SrNi4PdO9 in R3; ML-r2SCAN+U; predicted band gap E_g 0.39 eV
BiCuO2 in P63/mmc, #194; ML-r2SCAN; electron effective mass 0.44 m_0
CaGeOS2 in P212121, #19; ML-r2SCAN; ε_inf 4.18
amorphous Ba0.8Ge0.2Se1.2 on gallium antimonide; ML-r2SCAN with hybrid band edges (remark: a learned potential made the glass; this method failed a lab check); conduction-band offset ΔE_c (Ba0.8Ge0.2Se1.2 relative to GaSb) 1.44 eV